compound; space group; case; theory; ionisation energy [eV]
LaMgCrSnO6; Pc; (100) surface, from the bulk band edges; ML-r²SCAN+U; 5.36
(102)-oriented Rb2LiAgO2 surface; P4/nmm; from the bulk band edges; ML-HSE; 3.59
(201)-oriented Li6Y3Sb2N3 surface; P1; from the bulk band edges; ML-HSE; 3.31
HfSi2O6; C2/c; (110) surface, from the bulk band edges; ML-HSE; 8.22
KLiZnSe2; I-4m2; (110) surface, from the bulk band edges; ML-HSE; 5.13
Na2SeO4·8H2O; P-1; (-114) surface, from the bulk band edges; ML-HSE; 7.90
(100)-oriented NaGdTiO4 surface; P4/nmm; from the bulk band edges; ML-HSE; 5.85
(111)-oriented Rb6Mo2O9 surface; Fm-3m; from the bulk band edges; ML-HSE; 4.14